Vacancy-mediated strontium self-diffusion in C2F5LaN4Sr3 (Cm, #8) (ion charge: 2, path: the easiest) was studied in ML-r2SCAN on a learned potential's paths, where its barrier height for migration equals 0.97 eV.
Be4La3O4Sc9 (Imma, #74) was studied in ML-r2SCAN+rVV10, where its formation energy per atom equals -1.31 eV/atom.
Within ML-DFT-r2SCAN, Ag4Al2Ga (P3m1, #156) is found to have an estimated band-gap energy of 0.00 eV.
GaPSe4 (P2_1/c, #14) was studied in ML-r2SCAN+rVV10, where its estimated band-gap energy equals 1.67 eV.